Surrogate-model predictions

Calculations on Pm-3m AuZn(100) on Pm-3n Nb3Ge(100) with estimated r2SCAN+rVV10 yield an ideal work of separation of 3.52 J/m². With estimated r2SCAN+rVV10, we obtain for Rh2P(100) deposited on CdO(100) (remark: this method failed a lab check: work of separation) an ideal work of separation of 1.88 J/m². With estimated r2SCAN+rVV10, we obtain for Ca4As2O(001) deposited on KCl(100) an ideal work of separation of 0.73 J/m². With estimated r2SCAN+rVV10, we obtain for ZnAs2(100) deposited on LiF(100) an ideal work of separation of 0.19 J/m². Calculations on Cu(110) deposited on YNiBi(110) with estimated r2SCAN+rVV10 (remark: this method failed a lab check: work of separation) yield an ideal work of separation of 2.44 J/m². Calculations on YbIn(110) deposited on LaMg3(111) with estimated r2SCAN+rVV10 yield an ideal work of separation of 1.81 J/m². Calculations on Pd2B(010) deposited on KMgH3(110) with estimated r2SCAN+rVV10 (remark: this method failed a lab check: work of separation) yield an ideal work of separation of 1.59 J/m². Calculations on HfSiO4(101) deposited on BaAl2Te4(100) with estimated r2SCAN+rVV10 yield an ideal work of separation of 0.42 J/m². With estimated r2SCAN+rVV10, we obtain for the interface between Ni(001) and rhombohedral trifluoride-structured AlF3(10−10) (remark: this method failed a lab check: a work of adhesion's change between two substrates) an ideal work of separation of 0.31 J/m². With estimated r2SCAN+rVV10, we obtain for MgGeO3(11-1) deposited on SnSe2(0001) an ideal work of separation of 0.36 J/m². With estimated r2SCAN+rVV10, we obtain for NbGe2(0001) deposited on NbB2(10-11) an ideal work of separation of 2.96 J/m². Calculations on ZnAl2O4(110) deposited on CsAu(110) with estimated r2SCAN+rVV10 yield an ideal work of separation of 0.73 J/m².